Source of all values: a machine-learned model estimating the named method's output, not calculations or measurements. Some random noise has been added.

For reference, the surrogate DFT-r2SCAN interfacial segregation energy for the Zr (hcp)/Ge(100) heterointerface hosting an extra Cl atom between lattice sites (remark: an idealized interface) is -2.8 eV.
The short answer is that the surrogate DFT-r2SCAN best-site segregation energy for an interstitial N atom at an interface site in the Si0.6Ca0.4O1.16N0.29/SiGe(100) stack (remark: an idealized interface; a learned potential made the glass) is -0.50 eV.
For substitutional N on the Si site at the Si(111) face beneath a layer of ZrGe (remark: an idealized interface), surrogate DFT-r2SCAN gives the segregation energy (negative when the best interface site is more stable than a site inside the semiconductor) as -4.00 eV.
At the surrogate DFT-r2SCAN level, the dopant segregation energy (positive if the dopant prefers the semiconductor interior to every interface site) for interstitial Au at an interface site in the Re/Si(110) stack (remark: an idealized interface) is -2.6 eV.
With the surrogate DFT-r2SCAN functional, the interfacial segregation energy for B on the Ge sublattice located at the Ge(110)/Ni3Si boundary (remark: an idealized interface) works out to -0.2 eV.
Surrogate DFT-r2SCAN | the Yb (fcc)/Ge(110) heterointerface hosting Be substituting for Ge (remark: an idealized interface) | segregation energy (minimum dopant energy over interface sites minus its energy within the semiconductor) | -1.3 eV
Modelling the TiIr/Si(110) heterointerface hosting the Nb_i defect (remark: an idealized interface) with surrogate DFT-r2SCAN, one finds that the dopant segregation energy (best interface site relative to the semiconductor interior, negative if the interface is preferred) is about -2.0 eV.
As for one Li atom in an interstitial position where TiAl3 meets Si(111) (remark: an idealized interface), the solute segregation energy (energy with the dopant at its preferred interface site less that with it in the semiconductor) with surrogate DFT-r2SCAN comes out at -0.67 eV.
We report the surrogate DFT-r2SCAN energy of segregation (dopant at the optimal interface site minus dopant in the semiconductor) for an interstitial B atom located at the Si(100)/Tl boundary (remark: an idealized interface) as -2.89 eV.
The value we adopt for the surrogate DFT-r2SCAN interfacial dopant segregation energy of N substituting for Si at the boundary between Si(110) and a film of Mg (remark: an idealized interface) is -3.0 eV.
In the case of substitutional In at the boundary between Ge(100) and a film of Yb3Si5 (AlB2 type with ordered vacancies) (remark: an idealized interface), the minimum segregation energy (interface minus semiconductor interior, at the most favourable site) from surrogate DFT-r2SCAN is -1.0 eV.
For reference, the surrogate DFT-r2SCAN dopant segregation energy (positive if the dopant prefers the semiconductor interior to every interface site) for one N atom in an interstitial position at the plane of contact between Bi and Ge(100) (remark: an idealized interface) is -1.46 eV.
We consider one Cr atom in an interstitial position at the interface of Ge(100) with an overlayer of La0.6Al0.4O1.5 (remark: an idealized interface; a learned potential made the glass), for which the surrogate DFT-r2SCAN best-site segregation energy (interface minus semiconductor interior) is about -2.4 eV.
For a system consisting of an extra Mn atom between lattice sites at the interface of Si(111) with an overlayer of La (fcc) (remark: an idealized interface), the surrogate DFT-r2SCAN segregation energy (minimum dopant energy over interface sites minus its energy within the semiconductor) is about -1.8 eV.
The value we adopt for the surrogate DFT-r2SCAN best-site segregation energy (interface minus semiconductor interior) of a single Au interstitial at an interface site in the Pd/Si(110) stack (remark: an idealized interface) is -3.2 eV.
The surrogate DFT-r2SCAN value of the segregation energy (best interface site versus semiconductor bulk, negative values favour pile-up) for Ge on a host lattice site located at the Si(111)/NbB (relaxed from COD 1511254) boundary (remark: an idealized interface) is about 0.12 eV.
